Surrogate-model predictions for known or invented materials (not calculations).

ML-DFT (r2SCAN) run on PtTcGeAl₃ (space group No. 182) finished: formation energy = -0.6 eV atom⁻¹
ML-r2SCAN+rVV10 run on Tl₃AsO₃ (space group No. 160) finished: formation energy = -1.0 eV atom⁻¹
ML-DFT (r2SCAN) run on CuAu₁₄Sb (space group No. 38) finished: formation energy = 0.0 eV atom⁻¹
ML-DFT (r2SCAN) run on Nd₂In₂Ga₂Se₄O₃ (space group No. 152) finished: formation energy = -1.8 eV atom⁻¹
ML-r2SCAN+rVV10 run on Ca2PbSe3 (space group Immm) finished: formation energy = -1.8 eV atom⁻¹
ML-DFT (r2SCAN) run on MgSrSi₄ (space group No. 160) finished: formation energy = -0.2 eV atom⁻¹
ML-r2SCAN+rVV10 run on LiBaGaSb2 (space group I-4m2) finished: formation energy = -0.8 eV atom⁻¹
ML-DFT (r2SCAN) run on B2Sb (space group P-1) finished: formation energy = 0.0 eV atom⁻¹
ML-DFT (r2SCAN) run on NaSr2Si3O8(OH) (space group P-1) finished: formation energy = -2.9 eV atom⁻¹
ML-optB86b-vdW run on Lu₃P₂Se (space group No. 164) finished: formation energy = -1.8 eV atom⁻¹
ML-DFT (r2SCAN) run on VCoAlB₆ (space group No. 55) finished: formation energy = -0.3 eV atom⁻¹
ML-DFT (r2SCAN) run on Sr₂MnSi₂N (space group No. 65) finished: formation energy = -0.7 eV atom⁻¹
ML-r2SCAN+U run on K₂NiCoF₆ (space group No. 225) finished: formation energy = -2.7 eV atom⁻¹
ML-DFT (r2SCAN) run on InB₄O₇ (space group No. 31) finished: formation energy = -2.3 eV atom⁻¹
ML-r2SCAN+rVV10 run on Tl₃BeCl₅ (space group No. 44) finished: formation energy = -1.4 eV atom⁻¹
ML-DFT (r2SCAN) run on Rb₇TlAg₃₂F₄₀ (space group No. 1) finished: formation energy = -1.5 eV atom⁻¹